Q: What does ML-r2SCAN give for Au4Pd3ZnBa2 (Cm, monoclinic)?
A: The elastic constant (C33) is 112 GPa.

Task: estimate the ML-r2SCAN result for NbGeGa2 (P4/mmm).
Answer: elastic constant (C33) 191 GPa

Task: estimate the ML-r2SCAN result for Sc6Ni2Pd (Immm).
Answer: elastic constant (C33) 122 GPa

Q: What does ML-r2SCAN+U give for CaMg5Zn2O8 (P4/mmm)?
A: The elastic constant (C33) is 282 GPa.